Estimated by a model fitted to DFT

| Formula | Symmetry | Case | Method | Remark | Result |
|---|---|---|---|---|---|
| 4H-SiC | - | 1NN complex of Br occupying one C site with the P-on-Si substitution | ML-estimated HSE06 | shallow levels aren't counted | ε(+3/+2) referenced to the valence band edge 0.79 eV |
| β-Ga2O3 | - | Hf_Ga-Fe_i complex | ML-estimated HSE06 | shallow levels aren't counted | transition level above valence band (+2/+1) 3.23 eV |
| HfO2 | Pca21 | titanium replacing a hafnium atom paired with a cobalt interstitial | ML-predicted HSE06 | shallow levels aren't counted | transition level above valence band (+3/+2) 1.72 eV |
| Hf0.5Zr0.5O2 in hafnia's polar orthorhombic form, with Hf and Zr in alternate (001) planes | - | nearest-neighbor pair of a missing O atom and Br on the O site | estimated HSE06 | shallow levels aren't counted | energy of the +3/+2 transition above the valence band top 3.82 eV |
| 3C-GaP | - | Ca_Ga-Fe_i complex | ML-estimated HSE06 | shallow levels aren't counted | energy of the 0/-1 transition above the valence band top 1.56 eV |
| silicon | - | Ag on Si's site next to Zn on Si's site | estimated HSE06 | shallow levels aren't counted | +1/0 thermodynamic level (from VBM) 0.09 eV |
| zinc-blende CdTe | - | single Sn atom replacing Cd with W occupying one Cd site as its nearest neighbour | surrogate HSE06 | shallow levels aren't counted | transition level above valence band (+1/0) 0.97 eV |
| zinc-blende GaAs | - | vacancy on the As sublattice immediately neighbouring an extra Li atom between lattice sites | surrogate HSE06 | shallow levels aren't counted | transition level above valence band (+2/0) 0.52 eV |
| cubic diamond (C) | - | complex of gold substituting for carbon and boron on the carbon site | ML-predicted HSE06 | shallow levels aren't counted | -1/-2 level, VBM-referenced 3.41 eV |
| cubic Y2O3 | - | first-neighbour pair formed by Ni on the Y sublattice and interstitial Be | surrogate HSE06 | shallow levels aren't counted | ε(0/-1) above the valence band maximum 4.48 eV |
| rutile SnO2 | - | single B atom replacing Sn in the first coordination shell of the C_O substitutional defect | ML-HSE06 | shallow levels aren't counted | ε(+3/+1) − E_V 2.21 eV |
| tungstenite (WS2) | P63/mmc | complex of substitutional lanthanum on the tungsten sublattice and tantalum at a tungsten site | estimated HSE06 | shallow levels aren't counted | 0/-1 level, VBM-referenced 0.53 eV |
| monoclinic ZrO2 | - | F on the O sublattice directly beside an extra Cl atom between lattice sites | surrogate HSE06 | shallow levels aren't counted | transition level above valence band (0/-1) 5.16 eV |
| bixbyite In2O3 | - | Cu_i defect and a vacancy on the In sublattice side by side | estimated HSE06 | shallow levels aren't counted | E(0/-1) − E_VBM 1.84 eV |
| bulk hexagonal BN | - | nearest-neighbor pair of Ta substituting for B and substitutional Al on the B sublattice | ML-HSE06 | shallow levels aren't counted | transition level above valence band (-1/-2) 5.07 eV |
| θ-Al2O3 | - | Sr occupying one Al site as a nearest neighbour of Mg at a site normally held by Al | ML-HSE06 | shallow levels aren't counted | -1/-2 level relative to the VBM 1.9 eV |
| InGaZnO4 | P2/m | As on Ga's site next to As on Ga's site, an ordered alloy | ML-estimated HSE06 | shallow levels aren't counted | transition level above valence band (+4/+2) 1.96 eV |
| tetragonal GeO2 | - | H_i interstitial beside Li replacing a Ge atom | estimated HSE06 | shallow levels aren't counted | -1/-2 level, VBM-referenced 1.43 eV |
| anatase TiO2 | I41/amd | Cl_O-Ni_Ti complex | ML-estimated HSE06 | shallow levels aren't counted | thermodynamic charge transition level (+3/+1) from the valence band 1.13 eV |
| α-quartz SiO2 | P3221 | nearest-neighbour configuration of the Be_Si substitutional defect and the Be interstitial | surrogate HSE06 | shallow levels aren't counted | 0/-1 level relative to the VBM 6.71 eV |
| w-AlN | - | arsenic at an aluminum site next to molybdenum on the aluminum site | estimated HSE06 | shallow levels aren't counted | E(+3/+2) − E_VBM 2.22 eV |
| zinc-blende InP | - | one Sn atom in place of a host In atom and the Cu_i defect side by side | ML-HSE06 | shallow levels aren't counted | E(+1/0) − E_VBM 1.35 eV |
| sinoite (Si2N2O) | - | Na interstitial with substitutional Zr on the Si site as its nearest neighbour | surrogate HSE06 | shallow levels aren't counted | ε(+1/0) above the valence band maximum 4.7 eV |
| hafnon (HfSiO4) | - | complex of strontium on the hafnium site and substitutional yttrium on the hafnium sublattice | surrogate HSE06 | shallow levels aren't counted | 0/-1 thermodynamic level (from VBM) 0.6 eV |